Estimated by a model fitted to DFT

1. Nb2AlC(0001)/MgO2H2(0001): estimated r2SCAN+rVV10 (remark: this method failed a lab check: work of separation) work of separation per unit area 0.9 J/m²
2. V3Sb(100)/CdCl2(0001): estimated r2SCAN+rVV10 (remark: this method failed a lab check: work of separation) work of separation per unit area 0.6 J/m²
3. TiRe(110)/LaNi2(100): estimated r2SCAN+rVV10 work of separation per unit area 3.8 J/m²
4. TaTe4(100)/LaS(100): estimated r2SCAN+rVV10 work of separation per unit area 1.2 J/m²
5. La(111) on B-ended TiB2(0001) (aluminium diboride structure): estimated r2SCAN+rVV10 (remark: this method has passed no lab check, and failed one on pairs that react) interface separation energy 4.5 J/m²
6. Cs2ZrCl6(110)/AlInAs2(100) [zincblende (110)]: estimated r2SCAN+rVV10 work of separation per unit area 0.2 J/m²
7. Ag2F(01-11)/TbTe(100): estimated r2SCAN+rVV10 work of separation per unit area 1.7 J/m²
8. TiRe(111)/MgTe(10-10): estimated r2SCAN+rVV10 (remark: this method failed a lab check: work of separation) work of separation per unit area 2 J/m²
9. Zn(0001)/Pd2Si(0001): estimated r2SCAN+rVV10 (remark: this method has passed no lab check, and failed one on pairs that react) interface separation energy 2.1 J/m²
10. Mo(110)/YF3(010): estimated r2SCAN+rVV10 (remark: this method failed a lab check: work of separation) work of separation per unit area 0.7 J/m²
11. Cu(100)/ZnSiAs2(100): estimated r2SCAN+rVV10 (remark: this method failed a lab check: work of separation) work of separation per unit area 1.6 J/m²
12. Cd(0001)/Y-terminated YB2(0001): estimated r2SCAN+rVV10 (remark: this method has passed no lab check, and failed one on pairs that react) interface separation energy 1.7 J/m²
13. W2B(211)/PbS(100): estimated r2SCAN+rVV10 (remark: this method failed a lab check: work of separation) work of separation per unit area 2.4 J/m²
14. NdGa2(10-12)/Nb3B2(111): estimated r2SCAN+rVV10 work of separation per unit area 3.3 J/m²
15. Sc2Se3(001)/cubic CdSe(110): estimated r2SCAN+rVV10 work of separation per unit area 0.5 J/m²
16. hexagonal YSi2(10-11)/TiTc(111): estimated r2SCAN+rVV10 work of separation per unit area 4.4 J/m²
17. Ru2Si(010)/CsS(101): estimated r2SCAN+rVV10 (remark: this method failed a lab check: work of separation) work of separation per unit area 1.2 J/m²
18. Mo(110)/diamond-type C(110): estimated r2SCAN+rVV10 (remark: this method failed its lab check) interface separation energy 5.6 J/m²
19. VTc(111)/Nb3Sn(111): estimated r2SCAN+rVV10 work of separation per unit area 5.6 J/m²
20. Nb5Si3(100)/CdP2(010): estimated r2SCAN+rVV10 (remark: this method failed a lab check: work of separation) work of separation per unit area 2.2 J/m²
21. InAs(110)/TbNiSb(110): estimated r2SCAN+rVV10 work of separation per unit area 1.6 J/m²
22. CoGa(110)/ZnO(11-20): estimated r2SCAN+rVV10 (remark: this method failed a lab check: work of separation) work of separation per unit area 1.3 J/m²
23. I4/mmm VNi3(112) on Immm CsS(011): estimated r2SCAN+rVV10 (remark: this method failed a lab check: work of separation) work of separation per unit area 1.5 J/m²
24. I4/m Ti5Te4(100) on Pca21 ZrO2(110): estimated r2SCAN+rVV10 (remark: this method failed a lab check: work of separation) work of separation per unit area 0.8 J/m²